A fitted model's guesses for possibly hypothetical materials.

amorphous tin aluminum zirconium oxide (Al/(Sn+Al+Zr) = 0.29, Zr/(Sn+Al+Zr) = 0.09)
functional: ML-r2SCAN
remark: a learned potential made the glass
dielectric constant κ (static): 13.8

rhodium tin germanide Rh₃SnGe₂ (No. 191)
functional: ML-r2SCAN
predicted energy band gap: 0.00 eV

strontium indium silicide Sr₃In₂Si₄ (No. 12), migration of the In interstitial, path: the easiest
functional: ML-r2SCAN on a learned potential's paths
migration energy: 0.48 eV

nickel palladium oxide NiPdO₃ (No. 65)
functional: ML-r2SCAN
formation energy from the elements: -0.77 eV/atom

Ti9O2N8 (P-1), neutral O vacancy, O-rich
functional: ML-r2SCAN
energy of formation: 4.72 eV

NiSiAsP₂(221) (No. 8)
functional: ML-RPBE
C adsorption energy (RPBE): 3.26 eV

RbZnAuS2 (Cmme)
functional: ML-r2SCAN
formation energy from the elements: -0.90 eV/atom

Cd₃CaS₃O (No. 187)
functional: ML-r2SCAN
r2SCAN electronic dielectric constant: 5.32